# Neural-network predictions (not first-principles results)

ML-r2SCAN+rVV10 run on a-(BaO)0.81(ZrO2)0.13(SiO2)0.06 (remark: a learned potential made the glass) finished: formation energy = -3.1 eV/atom
ML-r2SCAN+rVV10 run on a-Si0.65Ca0.23Y0.12O1.06N0.433 (remark: a learned potential made the glass) finished: formation energy = -2.6 eV/atom
ML-r2SCAN meta-GGA run on orthorhombic Ba2 Fe1 O5 (Pnma, orthorhombic), (001) surface finished: ionization potential = 3.9 eV
ML-r2SCAN+rVV10 run on orthorhombic Ba2 Mn1 O1 Sb2 Sr1 (Immm, orthorhombic), at 300 K finished: isotopically pure lattice thermal conductivity = 2.6 W/(m K)